Neural-network predictions for materials that may not exist (not first-principles results)

ML-r2SCAN+rVV10 run on Ba4SnAs4 (P-43n) finished: Tr(κL)/3 of the isotopically pure material at room temperature (BTE, r2SCAN functional) = 1.24 W/(m K)
ML-r2SCAN+rVV10 run on LiInGe (F-43m), temperature: 300 finished: Tr(κL)/3 of the isotopically pure material at room temperature (BTE, r2SCAN functional) = 10.4 W/(m K)